Estimates, from a fitted model

We study Ba0.84Sr0.16TiO3, whose ML-estimated direct gap is 3.4 eV.